Within ML-DFT (r2SCAN), glassy La0.57Si0.27Al0.16O1.635 (remark: a learned potential made the glass) is found to have a static dielectric constant of 16.7. amorphous Ta73Mo27 oxide was studied in ML-DFT (r2SCAN) (remark: a learned potential made the glass), where its static dielectric constant equals 18.5. Within ML-DFT (r2SCAN), glassy W0.68Y0.16Hf0.16O2.6 (remark: a learned potential made the glass) is found to have a static dielectric constant of 11.2. Within ML-DFT (r2SCAN), glassy Ge0.11Si0.27Te0.12S0.5 (remark: a learned potential made the glass) is found to have a static dielectric constant of 6.65. Within ML-DFT (r2SCAN), glassy Sn0.78Ti0.22O2 (remark: a learned potential made the glass) is found to have a static dielectric constant of 16.3. glassy Ge0.38P0.32Ba0.3O1.86 was studied in ML-DFT (r2SCAN) (remark: a learned potential made the glass), where its static dielectric constant equals 8.7. glassy Al0.81Hf0.14Si0.05O1.59 was studied in ML-DFT (r2SCAN) (remark: a learned potential made the glass), where its static dielectric constant equals 9.7. glassy Ba0.57Hf0.35Sc0.08O1.39 was studied in ML-DFT (r2SCAN) (remark: a learned potential made the glass), where its static dielectric constant equals 15.6. Within ML-DFT (r2SCAN), glassy P0.88Hf0.12O2.44 (remark: a learned potential made the glass) is found to have a static dielectric constant of 5.66. Within ML-DFT (r2SCAN), amorphous Te45Pb32Zr14Bi9 oxide (remark: a learned potential made the glass) is found to have a static dielectric constant of 20.3. Within ML-DFT (r2SCAN), glassy Sn0.51P0.28Ca0.21O1.93 (remark: a learned potential made the glass) is found to have a static dielectric constant of 10.9. Within ML-DFT (r2SCAN), glassy zirconium niobium oxynitride (Nb/(Zr+Nb) = 0.39, N/(N+O) = 0.06) (remark: a learned potential made the glass) is found to have a static dielectric constant of 24.8. Within ML-DFT (r2SCAN), glassy La0.62Si0.24Hf0.14O1.69 (remark: a learned potential made the glass) is found to have a static dielectric constant of 19.3. glassy Hf0.42P0.24La0.25Sc0.09O1.95 was studied in ML-DFT (r2SCAN) (remark: a learned potential made the glass), where its static dielectric constant equals 15.5. Within ML-DFT (r2SCAN), glassy silicon lanthanum aluminum oxynitride (La/(Si+La+Al) = 0.14, Al/(Si+La+Al) = 0.05, N/(N+O) = 0.95) (remark: a learned potential made the glass) is found to have a static dielectric constant of 11.7. glassy Ti0.46Zr0.3Bi0.24O1.88 was studied in ML-DFT (r2SCAN) (remark: a learned potential made the glass), where its static dielectric constant equals 27.9. Within ML-DFT (r2SCAN), amorphous Ti53Zr40Te7 oxide (remark: a learned potential made the glass) is found to have a static dielectric constant of 26.2. glassy B0.62Zn0.29Te0.09O1.4 was studied in ML-DFT (r2SCAN) (remark: a learned potential made the glass), where its static dielectric constant equals 7.22. amorphous Ti71Hf23Ta6 oxide was studied in ML-DFT (r2SCAN) (remark: a learned potential made the glass), where its static dielectric constant equals 26.8. glassy Ge0.62Si0.09Se0.29 was studied in ML-DFT (r2SCAN) (remark: a learned potential made the glass), where its static dielectric constant equals 19.2. Within ML-DFT (r2SCAN), glassy silicon aluminum oxynitride (Al/(Si+Al) = 0.48, N/(N+O) = 0.95) (remark: a learned potential made the glass) is found to have a static dielectric constant of 9.7. glassy Zr0.63La0.15Ta0.13Al0.09O1.945 was studied in ML-DFT (r2SCAN) (remark: a learned potential made the glass), where its static dielectric constant equals 22.4. Within ML-DFT (r2SCAN), glassy Si0.87Sr0.1Al0.03O1.89 (remark: a learned potential made the glass) is found to have a static dielectric constant of 4.96. glassy B0.61Al0.26Ba0.13O1.435 was studied in ML-DFT (r2SCAN) (remark: a learned potential made the glass), where its static dielectric constant equals 6.29.